interface of SiGe (Ge content 53.125%) with GaAsSb (Sb content 18.75%), coherently strained to (001)-oriented Al₀.₄₃₇₅Ga₀.₅₆₂₅As / ML-HSE06+SOC (remark: this method failed a lab check) / conduction band offset of GaAs₀.₈₁₂₅Sb₀.₁₈₇₅ with respect to Si₀.₄₆₈₇₅Ge₀.₅₃₁₂₅ 0.19 eV
cubic BiSn (Fm3̄m, no. 225) / ML-GGA-PBEsol / G 20.1 GPa
non-crystalline Al₀.₄₉Hf₀.₄Ta₀.₁₁Ox / ML-r²SCAN+rVV10 (remark: a learned potential made the glass) / dens. 6.78 g/cm3
tetragonal Sn(110)/cubic Na₂S(111), coincidence cell 2 / ML-r²SCAN+rVV10 (remark: this method failed a lab check) / interface separation energy 0.36 J m-2
Sn/diamond(111) metal-semiconductor junction / ML-r²SCAN with HSE06 band edges (remark: this method failed a lab check) / Schottky barrier Φ_n 4.16 eV
triclinic Ti₆BaO₁₂ (P1̄, no. 2) / ML-HSE / estimated energy gap 1.38 eV
CsSnSe3 (P-1), Br on Se's site / ML-HSE (remark: further charges may be stable) / (+/0) charge transition level above the VBM 1.50 eV
(010)-oriented monoclinic YPrBaSi₂S₈ surface (Cc, no. 9) / ML-r²SCAN / surface energy per unit area 0.52 J m-2
hexagonal GaLaSi (P6₃/mmc, no. 194) / ML-r²SCAN / room-temperature resistivity 37.4 μΩ·cm
amorphous Sr52S35Al13 oxide / an ML model of a learned potential / dens. 3.86 g/cm3
(010)-oriented monoclinic Ru₂Mn₃Ce₂Ba₇O₁₉ surface (Cm, no. 8) / ML-r²SCAN / surface energy per unit area 0.99 J m-2
interface of CdSTe (Te content 25%) with Al₀.₂₅Ga₀.₇₅As₀.₃₇₅Sb₀.₆₂₅, coherently strained to (001)-oriented Al₀.₅Ga₀.₅Sb / ML-HSE06+SOC (remark: this method failed a lab check) / valence band offset of CdS₀.₇₅Te₀.₂₅ with respect to Al₀.₂₅Ga₀.₇₅As₀.₃₇₅Sb₀.₆₂₅ -1.11 eV
non-crystalline Ta₀.₄Zr₀.₃₆La₀.₂₄Ox / ML-r²SCAN+rVV10 (remark: a learned potential made the glass) / dens. 6.80 g/cm3
trigonal Al₃CuRh₂Ti₂Hf (P3m1, no. 156) / ML-r²SCAN / heat of formation -0.72 eV atom⁻¹
monoclinic Sn₂Pd₃Mg (C2/m, no. 12) / ML-r²SCAN / plasma energy 4.41 eV
triclinic Re₂MoNaO₆ (P1, no. 1) / ML-HSE / estimated energy gap 1.27 eV